Surrogate-model predictions (not simulated directly):

With ML-r²SCAN+rVV10, we obtain for K₂Nb₃P₃PtI₂Cl₃₄ (space group No. 2) an effective mass of holes of 11 m_0.
With ML-r²SCAN with HSE06 band edges, we obtain for arsenic replacing sulfur in Co₂Ge₃S₃ (space group No. 148) (remark: further charges may be stable) a (0/+1) level relative to the valence band maximum of 0.0 eV.